- Cu(001) on VN(001) (rock salt structure): ML-r2SCAN+rVV10 (remark: this method failed a lab check) contact angle 94 degrees
- Ca2PdCeO6 [P-1]: ML-r2SCAN+U shifted to the HSE06 gap predicted onset above band gap 0.16 eV
- CoNiSb₄ [P2₁/c]: ML-r²SCAN cohesive energy with spin-orbit coupling 3.3 eV/atom
- Cs₃VSe₄ [I4̄3m]: ML-HSE predicted least direct gap 2.2 eV
- LaAl(BO₃)₂ [C2/c]: ML-r2SCAN+rVV10 electron density of states mass 7 m_e
- AgBiSnTe₃ [P2₁/m], bismuth antisite on the silver site: ML-DD-RSH-CAM (remark: further charges may be stable) transition level below conduction band (0/-1) 0.1 eV
- Tl₃GdS₃ [P2₁/m]: ML-r²SCAN vibrational free energy (200 K) -22 meV/atom
- Pbcn V2C(110) on P2/c YTaO4(010): ML-r2SCAN+rVV10 with HSE06 band edges (remark: this method failed a lab check) hole barrier 4.8 eV
- RaScBiO₆ [P3]: ML-r2SCAN with spin–orbit coupling valence spin splitting coefficient α 0.132 eV Å
- In₀.₃₇₅Ga₀.₆₂₅As₀.₉₃₇₅Sb₀.₀₆₂₅/In₀.₁₈₇₅Al₀.₈₁₂₅As₀.₅P₀.₅ heterostructure grown on GaAs(001): ML-HSE06 with spin–orbit coupling predicted first layer's gap 0.7 eV
- MgZn2-type BaMg₂: ML-r²SCAN longitudinal sound speed 3.7 km/s
- ZnF₂ [Pbcn], at 300 K: ML-r²SCAN heat capacity weighted anharmonic linewidth percent of frequency 3.2
- K₃Zr₁₈Co₃Sn₂Cl₅₄ [R3̄m]: ML-r2SCAN shifted to the HSE06 gap refractive index at 589 nm (across c) 2.3
- Ag₂HfBr₂Cl₄ [I4/m]: ML-r2SCAN+rVV10 distance to the next conduction band 0.1 eV
- Au₂Zn₈Sn [C2/m]: ML-r²SCAN cohesive energy 2.0 eV/atom
- TaNbFe2Pb4Se12 [C2]: ML-r2SCAN+U predicted least direct gap 0.7 eV
- Na2Sc3AgTe4Se2 [R3m]: ML-r²SCAN cohesive energy 4.0 eV/atom
- Cs₂TeI₄ [I4/mmm]: ML-r2SCAN+rVV10 shifted to the HSE06 gap onset of direct absorption at 1 per μm 2.8 eV
- Ga7Au2In2 [C2/m]: ML-r²SCAN permittivity at 633 nm (ε2) 31
- BaSrNi₂Ge₂N [C2/m]: ML-r²SCAN sunlight absorbed by an opaque piece 50 %
- LuCrO4Br [P-1]: ML-r²SCAN mean phonon frequency 343 cm-1
- BaIr₂GaAs [I4mm]: ML-r²SCAN colour CIELAB (L*) 72
- Ni₂GeO₄ [Fd3̄m]: ML-r2SCAN+U vibrational free energy (100 K) 71 meV/atom
- Cu2AcO3 [Cc], at 300 K: ML-r²SCAN lattice thermal conductivity 3.0 W/(m K)